Calculated results with some random noise added

crystal, symmetry, case, functional, result
4H-SiC, -, Be occupying one Si site with substitutional Cl on the C site as its nearest neighbour, approximate HSE06, binding energy of the -1 complex 3.28 eV
monoclinic HfO2, P21/c, Lu on Hf's site next to Si on Hf's site, approximate HSE06, complex binding energy with E_F at mid-gap 0.41 eV